## TiCu2Al/aluminum nitride (10-10) Schottky contact
ML-r2SCAN meta-GGA results
interface energy: 2.05 J/m²

## amorphous Sn68Al14In9Hf9 oxide
ML-r2SCAN+rVV10 results
remark: a learned potential made the glass
formation energy per atom (E_form): -2.10 eV atom⁻¹

## amorphous Si34In14Se52
ML-r2SCAN with HSE06's shift results
remark: a learned potential made the glass; this method failed a lab check
estimated optical band gap E_g from the Tauc plot: 1.57 eV

## NbPt12Sn3 in P4/mmm
ML-r2SCAN meta-GGA results
formation enthalpy: -0.48 eV atom⁻¹

## CaAl2/aluminum nitride (0001) Schottky contact
ML-r2SCAN meta-GGA results
interface energy: 1.61 J/m²

## Hf6Nb2Ge in C2/m
ML-r2SCAN meta-GGA results
plasma energy ħω_p: 2.90 eV

## ruthenium dioxide (100) (P42/mnm)/zinc orthostannate (100) (Imma) [spinel (110)] interface
ML-r2SCAN+rVV10 results
remark: this method failed a lab check
ideal work of separation: 1.38 J/m²

## amorphous Ti25.8Si12.7O30.8N30.8
ML-r2SCAN+rVV10 results
remark: a learned potential made the glass
formation energy per atom (E_form): -2.24 eV atom⁻¹

## germanium selenide (100) (Pnma)/nickel (111) (Fm-3m) interface
ML-r2SCAN+rVV10 results
remark: this method failed a lab check
ideal work of separation: 1.85 J/m²

## (110) NaNbO3 surface in P4mm
ML-r2SCAN meta-GGA results
ionization energy: 6.82 eV

## amorphous Nb-B-Sc (21 at.% B and 13 at.% Sc, balance Nb)
ML-r2SCAN meta-GGA results
remark: a learned potential made the glass
formation energy per atom (E_form): -0.05 eV atom⁻¹

## Tl2HfSe3 in P21/m, vanadium replacing Hf
ML-r2SCAN+rVV10 with HSE06 band edges results
remark: further charges may be stable
(+/0) charge transition level above the VBM: 0.01 eV

## (101) TlZnPO4 surface in P21, from the bulk band edges
ML-HSE06 hybrid DFT results
ionization energy: 7.08 eV

## (010) RbReO4 surface in Pbcn
ML-r2SCAN+rVV10 results
surface energy: 0.23 J/m²

## (101) Si(OH)I surface in Pnma, from the bulk band edges
ML-HSE06 hybrid DFT results
ionization energy: 6.94 eV

## Ag2HgZrS2Se2 in C2
ML-r2SCAN+rVV10 results
hole mass: 1.00 m0

## (0001) KNaY4Ge2Te3 surface in P3m1
ML-r2SCAN meta-GGA results
surface energy: 0.35 J/m²

## 1T-TaSe2/ML molybdenum diselenide contact
ML-r2SCAN+rVV10 with HSE06 band edges results
remark: this method failed a lab check
Schottky barrier height for electrons: 1.13 eV

## niobium diselenide/ML molybdenum disulfide contact
ML-r2SCAN+rVV10 results
unrelaxed interfacial cleavage energy: 0.30 J/m²

## Dy0.5P0.5O1.22N0.52/4H-SiC
ML-r2SCAN with hybrid band edges results
remark: a learned potential made the glass; this method failed a lab check; 4f levels left out
conduction-edge offset (Dy0.5P0.5O1.22N0.52 minus 4H-SiC): 1.97 eV

## Ca3Ti2Si4O14 in C2/m
ML-r2SCAN+U results
hole mass: 18.5 m0

## Re in P63/mmc, dilute Ti impurity
ML-r2SCAN meta-GGA results
solution energy relative to the elemental solute: -0.52 eV

## CdZnS2 in Cm, missing S atom, at the allowed chemical potentials that minimize its formation energy
ML-r2SCAN+rVV10 with HSE06 band edges results
remark: further charges may be stable
formation energy ΔE_f with the Fermi level at the center of the bandgap: 1.43 eV

## ZrNi6Al6 in Immm
ML-r2SCAN meta-GGA results
formation enthalpy: -0.61 eV atom⁻¹